ML-r2SCAN gives O10 Sm2 Sr1 Ti3 in Cmcm, orthorhombic a stiffness coefficient c11 of 311 GPa. ML-r2SCAN gives Pd6 Ru1 Zn1 in P4/mmm, tetragonal a stiffness coefficient c11 of 241 GPa. ML-r2SCAN gives C1 Pd2 Pr2 Si1 in Immm, orthorhombic a stiffness coefficient c11 of 163 GPa. ML-r2SCAN gives Hf5Ru4Pd in P4/mmm a stiffness coefficient c11 of 346 GPa. ML-r2SCAN predicts that Au1 Ba2 Mg8 Zn8 in I4̄m2, tetragonal has a stiffness coefficient c11 of 79 GPa. ML-r2SCAN predicts that Ga5 In8 Mg19 Pd9 in R3̄m, rhombohedral has a stiffness coefficient c11 of 120 GPa. ML-r2SCAN gives La4 Nb3 P8 Sc1 in R3̄m, rhombohedral a stiffness coefficient c11 of 177 GPa. ML-r2SCAN gives Ba6EuTi4Sn9 in Pm a stiffness coefficient c11 of 69 GPa. ML-r2SCAN predicts that As1 Ge1 Se2 Y4 in P2/m, monoclinic has a stiffness coefficient c11 of 146 GPa. ML-r2SCAN predicts that Au1 Pd1 Sr8 Zr2 in P2/m, monoclinic has a stiffness coefficient c11 of 35 GPa. ML-r2SCAN predicts that SrCa8Al4 in I4/mmm has a stiffness coefficient c11 of 50 GPa. ML-r2SCAN+U+rVV10 predicts that Cl7 Cs1 Ti2 in P2/c, monoclinic has a stiffness coefficient c11 of 34 GPa. ML-r2SCAN gives Hf5C3As2 in R-3m a stiffness coefficient c11 of 334 GPa. ML-r2SCAN predicts that Cu1 Sn1 Ti1 in P6₃/mmc, hexagonal has a stiffness coefficient c11 of 219 GPa. ML-r2SCAN gives Zr6NbAl2 in P-62m a stiffness coefficient c11 of 166 GPa. ML-r2SCAN gives Au2Ge in P-62m a stiffness coefficient c11 of 147 GPa. ML-r2SCAN predicts that Gd7 O51 P14 Ru1 Sr4 in P1̄, triclinic has a stiffness coefficient c11 of 128 GPa. ML-r2SCAN predicts that Cu6GaSn in Pmm2 has a stiffness coefficient c11 of 212 GPa. ML-r2SCAN+rVV10 predicts that Ta2CuTe2Se2 in Pm has a stiffness coefficient c11 of 113 GPa. ML-r2SCAN predicts that La2Rh2SnSi in P3m1 has a stiffness coefficient c11 of 138 GPa. ML-r2SCAN predicts that Ca3 P2 in R3̄c, rhombohedral has a stiffness coefficient c11 of 77 GPa. ML-r2SCAN+rVV10 and r2SCAN gives C₈H₂₀AlNaO₄ in P2₁2₁2, orthorhombic a stiffness coefficient c11 of 18 GPa. ML-r2SCAN predicts that C1 Co2 Ga1 Pu1 in P4/mmm, tetragonal has a stiffness coefficient c11 of 279 GPa. ML-r2SCAN gives Os2 Pt1 in Fd3̄m, cubic a stiffness coefficient c11 of 529 GPa.